Please note that all values here are machine-learned estimates of the indicated method's results, not actual calculations or measurements. Some random noise has been added.

Estimated r2SCAN puts the segregation energy for P on a host lattice site where Re meets Ge(110) (remark: an idealized interface) at about -1.4 eV.
This section concerns Sb(0001) bonded to rock salt-type NaCl(001) with 5.6e14 atoms/cm² of Cl in between (remark: not checked against measurements), whose interfacial work of separation (both surfaces relaxed, impurity retained by the one that binds it more strongly) in estimated r2SCAN is 0.16 J/m².
In the estimated r2SCAN description of Si on a host lattice site at the interface of Nb5Si3 on Ge(111) (remark: an idealized interface), the segregation energy (dopant energy at the best interface site minus that inside the semiconductor) is -0.3 eV.
System: a layer of Pt(111) on a substrate of MgAl2O4(001) (spinel structure) with Ti at 0.92 monolayer coverage sandwiched between them (remark: this method failed a lab check: a work of adhesion's change between two substrates); functional: estimated r2SCAN+rVV10; relaxed work of separation: 1.1 J/m2.
